## orthorhombic Be7AlSi7Mo8P (space group No. 38)
ML-DFT-r2SCAN results
K_0: 211 GPa

## film of InGaP2(112) [zincblende (110)] on Si(110)
ML-r2SCAN+rVV10 with HSE06 band edges results
ΔE_v (InGaP2 relative to Si): -0.2 eV

## film of tetragonal HfO2(101) on CdZnTe2(100) [zincblende (110)]
ML-r2SCAN+rVV10 with HSE06 band edges results
ΔE_v (HfO2 relative to CdZnTe2): -3.2 eV

## Ti(0001) on CrSi2(10-10)
ML-r2SCAN+rVV10 with HSE06 band edges results
remark: this method failed a lab check
electron barrier height: 1.1 eV

## tetragonal Tl2TeSnSe4 (space group No. 121)
ML-r2SCAN and r2SCAN+rVV10 results
low-frequency dielectric constant: 31

## orthorhombic Y2IrB6 (space group No. 55)
ML-DFT-r2SCAN results
electrical resistivity at 300 K: 49 μΩ·cm

## cubic Tl6VBr8 (space group No. 225)
ML-r2SCAN+U+rVV10 results
effective hole mass: 2.4 m0

## Hf3Rh5 contact on CdSe(000-1)
ML-r2SCAN with HSE06 band edges results
remark: this method failed a lab check
electron barrier height: 0.1 eV

## film of BeF2(10-11) on K2S3(100), fit 2
ML-r2SCAN+rVV10 with HSE06 band edges results
ΔE_v (BeF2 relative to K2S3): -6.3 eV

## trigonal SnSb2O7 (space group No. 163)
ML-DFT-r2SCAN results
K_0: 145 GPa

## rhombohedral ScSnO2 (space group No. 166), O hopping between interstitial positions, ion charge: -2, path: the easiest
ML-HSE06 on a learned potential's paths results
diffusion energy barrier: 0.8 eV

## Hf3Ni4As4 (space group Cm)
ML-DFT-r2SCAN results
remark: without LO-TO splitting
top zone-centre optical mode: 277 cm⁻¹

## hexagonal ErInO3 (space group No. 185)
ML-r2SCANh results
low-frequency dielectric constant: 12

## cubic Mn3HgN (space group No. 221), (221)-oriented surface
ML-DFT-r2SCAN results
E_surf: 1.5 J m⁻²

## Cd0.125Zn0.875O/In0.0625Ga0.9375N on AlN(0001)
ML-HSE06+SOC results
remark: this method failed a lab check
ΔE_v (Cd0.125Zn0.875O relative to In0.0625Ga0.9375N): 0.1 eV

## orthorhombic Ag2PS4 (space group No. 70), (010)-oriented surface
ML-DFT-r2SCAN results
vacuum work function: 5.7 eV

## monoclinic Li2PbThSe4 (space group No. 10)
ML-r2SCAN+rVV10 results
effective hole mass: 0.5 m0

## Ca3Pt (space group P63/mmc), (10-10) surface
ML-DFT-r2SCAN results
vacuum work function: 2.7 eV

## amorphous gallium-antimony-selenium-sulfur (10 at.% Ga, 15 at.% Sb, 48 at.% Se and 27 at.% S)
ML-r2SCAN+D3 results
remark: a learned potential made the glass
form. energy: -0.2 eV/atom

## amorphous La34.1P4.2O61.7
ML-DFT-r2SCAN results
remark: a learned potential made the glass
dielectric constant κ (static): 24

## ScTa2Tc3Ge3 (space group C222)
ML-DFT-r2SCAN results
ΔE_f: -0.5 eV/atom

## amorphous tungsten-aluminum-yttrium (66 at.% W, 19 at.% Al and 15 at.% Y)
ML-DFT-r2SCAN results
remark: a learned potential made the glass
energy of formation from the elements: 0.3 eV/atom

## amorphous Zr21.4Hf11.1La1O66.5
ML-r2SCAN+rVV10 results
remark: a learned potential made the glass
Young's modulus: 140 GPa

## orthorhombic KSrTiNbO6 (space group No. 47)
ML-DFT-r2SCAN results
ΔE_f: -3.1 eV/atom